Estimated by a model fitted to DFT

Zn-site B neighboring Co at an interstitial site in zinc blende ZnTe was studied in ML-estimated HSE06, where its binding energy for B_Zn⁺ + Coᵢ⁺ -> (B_Zn–Coᵢ)²⁺ (energy released on pairing) equals -0.13 eV.
Within ML-HSE06, C-site Se neighboring Cu at an interstitial site in 4H-SiC is found to have a binding energy for Se_C⁰ + Cuᵢ⁰ -> (Se_C–Cuᵢ)⁰ (energy released on pairing) of 1.05 eV.
Ga-site W neighboring N at an interstitial site in cubic GaAs was studied in estimated HSE06, where its binding energy for W_Ga⁺ + Nᵢ⁻ -> (W_Ga–Nᵢ)⁰ (energy released on pairing) equals 1.14 eV.
Within surrogate HSE06, Hf-site Al neighboring a Hf vacancy in monoclinic ordered Hf₀.₅Zr₀.₅O₂ (Pc) (ordered arrangement of the alloy atoms) is found to have a binding energy for Al_Hf⁰ + V_Hf⁰ -> (Al_Hf–V_Hf)⁰ (energy released on pairing) of 1.15 eV.
Mg on a lattice site neighboring Li at an interstitial site in diamond (C) was studied in surrogate HSE06, where its binding energy for neutral pair from neutral constituents (energy released on pairing) equals 5.93 eV.
O-site Br neighboring an O vacancy in rutile TiO₂ was studied in estimated HSE06, where its binding energy for Br_O⁺ + V_O²⁺ -> (Br_O–V_O)³⁺ (energy released on pairing) equals 0.31 eV.
Ag on a lattice site neighboring As on a lattice site in diamond cubic Si was studied in surrogate HSE06, where its binding energy for Ag_Si⁰ + As_Si⁺ -> (Ag_Si–As_Si)⁺ (energy released on pairing) equals 0.59 eV.
Si-site Ga neighboring Be at an interstitial site in α-quartz SiO₂ was studied in ML-HSE06, where its binding energy for Ga_Si⁻ + Beᵢ²⁺ -> (Ga_Si–Beᵢ)⁺ (energy released on pairing) equals 3.01 eV.